Surrogate-model predictions for known or invented materials (not calculations):

| formula | symmetry | theory | abs. cross section per particle volume (small sphere in water, 400–700 nm) [μm²/μm³] |
|---|---|---|---|
| GaCuZn2 | Cmcm | ML-r²SCAN | 7.47 |
| tetragonal Sr₂SnAl₇ | P4̄m2 | ML-r²SCAN | 9.4 |
| Chevrel-phase LaMo₆Se₈ | - | ML-r²SCAN | 6.96 |
| monoclinic Sc₂RuCu | P2₁/m | ML-r²SCAN | 14.7 |
| Mo3CuN | Cmcm | ML-r²SCAN | 10.3 |
| tetragonal NbRhAgAu | I4̄m2 | ML-r²SCAN | 9.4 |
| orthorhombic Y₄AuSnN₂ | Amm2 | ML-r²SCAN | 21.1 |
| Zr2SiSn2GeP2 | Cmmm | ML-r²SCAN | 9.8 |